All values below are estimates from a machine-learned model of what the named method would give, not calculations or measurements. Some random noise has been added.

ML-r2SCAN segregation energy per atom (most stable interface position minus a position inside the semiconductor) for Be substituting for Si at the interface that Si(111) forms with Hf5Ge3 (Mn5Si3 type) (remark: an idealized interface): -1.7 eV.
In the ML-r2SCAN description of interstitial Mo located at the Si(111)/Au (fcc) boundary (remark: an idealized interface), the segregation energy (minimum dopant energy over interface sites minus its energy within the semiconductor) is -2.25 eV.
The table lists the ML-r2SCAN energy of segregation (dopant at the optimal interface site minus dopant in the semiconductor) for an interstitial Zn atom at the boundary between Ge(001) and a film of Tl (remark: an idealized interface) as -1.7 eV.
The ML-r2SCAN+rVV10 work of separation for the Au(111)/TiN(110) (rock salt structure) interface after the addition of S at an areal density of 2.0 nm^-2 (remark: this method has passed no lab check, and failed one on pairs that react) is about 1.38 J/m².
Entry for germanium containing one Zr atom in an interstitial position attached to the vacancy-centred Al2V cluster (remark: all defects neutral): ML-HSE06 binding energy of the added interstitial = about 2.42 eV.
What does ML-HSE06 give for the pair binding energy (energy of the isolated neutral defects minus that of the neutral pair) of the Mo interstitial and a single Cd atom replacing Ga on neighbouring sites in InGaAs2 (P-4m2)? 1.6 eV.
Turning to the nearest-neighbour configuration of interstitial Cu and the Pd interstitial in quartz-type GeO2, the ML-HSE06 neutral binding energy (referenced to the two isolated neutral defects, positive if pairing is favoured) amounts to 1.6 eV.
We report the ML-r2SCAN best-site segregation energy for a single H interstitial in the interfacial region of Nb3Pt/Si(001) (remark: an idealized interface) as about -1.8 eV.
In the ML-r2SCAN description of CrB-type VB(101) covered first with 8.9 atoms/nm² of C and then with NiAl(110) (remark: not checked against measurements), the work of adhesion (energy per area to part the interface into relaxed surfaces, leaving the impurity where the energy is lower) is about 1.99 J/m2.
Going by ML-HSE06, the interstitial binding energy (relative to the existing neutral cluster and a distant neutral interstitial, positive if bound) for the Ru interstitial held at a vacancy with one N on neighbouring lattice sites in germanium should be about 3.6 eV.
As for an empty Si lattice site as a nearest neighbour of one Zn atom in place of a host Si atom in SiC (P63mc), the binding energy (energy released when two neutral defects form a neutral pair) with ML-HSE06 comes out at 0.6 eV.
The ML-HSE06 prediction for the neutral-pair binding energy of Si at a site normally held by O with the Zn_i defect as its nearest neighbour in bixbyite Y2O3 is about 4.05 eV.
With exchange and correlation described by ML-r2SCAN+rVV10, the work of adhesion (energy per area to part the interface into relaxed surfaces, leaving the impurity where the energy is lower) for the Mo(110)/rhombohedral perovskite-type LaAlO3(10-14) junction incorporating Zr at an areal density of 6.2 nm^-2 (remark: this method failed a lab check: a work of adhesion's change between two substrates) is about 2.0 J/m2.
Result for one Hf atom in an interstitial position held at a cluster of two As substituted next to a vacancy in Ge, ML-HSE06 level, interstitial binding energy (relative to the existing neutral cluster and a distant neutral interstitial, positive if bound): 2.9 eV.
The value we adopt for the ML-r2SCAN+rVV10 relaxed work of separation (impurity left on the energetically preferred surface) of Ag(001) on rutile-type IrO2(101) with H at 2/3 monolayer coverage trapped beneath the film (remark: this method has passed no lab check, and failed one on pairs that react) is about 1.5 J/m2.
The ML-HSE06 neutral complex binding energy for one Co atom in an interstitial position and an interstitial Ni atom in adjacent positions in the zinc-blende BAs lattice is 1.11 eV.
